Rough figures, taken from calculations and perturbed at random

When a nearest-neighbor Ga_Zn–Hf_In pair in ZnGaInO4 in P2/m (chemically ordered alloy) is calculated with approximate HSE, the binding energy (positive if they attract) (between neutral defects) is 0.22 eV.
We ran approximate r²SCAN on migration of the Ca interstitial in rutile TiO2 (2+ charge state) (remark: The test that the top is a first-order saddle didn't settle) and found that its migration barrier (along [0 0 1]) is 1.48 eV.
When a nearest-neighbor F_O–Hf_Al pair in rhombohedral AlLaO3 is calculated with approximate HSE, the binding energy (positive if they attract) (F_O(+1) + Hf_Al(+1) + e⁻ → F_O–Hf_Al(+1)) is -0.45 eV.
When F on O's site next to a vacancy of Ti in tetragonal SrTiO3 in I4/mcm is calculated with approximate HSE (remark: sensitive to the host's soft mode; the perfect host can distort, which the reference lacks; F_O–v_Ti can rearrange into a lower defect; v_Ti can rearrange into a lower defect), the binding energy (positive if they attract) (F_O(+1) + v_Ti(-4) → F_O–v_Ti(-3)) is 0.34 eV.